Neural-network predictions for materials that may not exist (not simulated directly):

Formula	Functional	Shortest distance across [Å]
Cc BiScO3(010) on Fm-3m PbS(100)	ML-r²SCAN+rVV10	2.37
Fm-3m KCl(100) on I-42d MgGeAs2(110)	ML-r²SCAN+rVV10	2.45
hexagonal Cr$_2$AlC(0001)/rhombohedral CuInO$_2$(11-20) interface	ML-r²SCAN+rVV10	1.91
orthorhombic Cu$_3$Al(001)/trigonal CaSb$_2$O$_6$(10-12) interface	ML-r²SCAN+rVV10	1.79
cubic MgS(100)/TiZrO$_4$(001) [P-1] [baddeleyite (001)] interface	ML-r²SCAN+rVV10	2.00
trigonal TiSe$_2$(0001)/InSe(0001) [P-6m2] interface	ML-r²SCAN+rVV10	3.60
tetragonal HfO$_2$(100)/rhombohedral RbTbSe$_2$(10-14) interface, fit 2	ML-r²SCAN+rVV10	2.21
tetragonal SnO(001)/orthorhombic CaNb$_2$O$_4$(100) interface	ML-r²SCAN+rVV10	2.98
cubic YH$_2$(111)/tetragonal TiGa$_3$(101) interface	ML-r²SCAN+rVV10	1.91
cubic Ni$_3$Si(110)/orthorhombic PbZrO$_3$(100) interface	ML-r²SCAN+rVV10	1.86
cubic VH$_2$(111)/orthorhombic YF$_3$(101) interface	ML-r²SCAN+rVV10	2.16
monoclinic Cu$_2$GeS$_3$(010)/monoclinic LaNbO$_4$(22-1) interface	ML-r²SCAN+rVV10	1.82
C2/m Nb6C5(021) on P63/mmc Tm(0001)	ML-r²SCAN+rVV10	2.34
hexagonal PtSb(10-10)/tetragonal IrO$_2$(110) interface	ML-r²SCAN+rVV10	2.04
Cmcm FeAl6(111) on R-3m Sr3P2O8(0001)	ML-r²SCAN+rVV10	1.91
cubic GaP(110)/rhombohedral NaInSe$_2$(01-12) interface	ML-r²SCAN+rVV10	2.48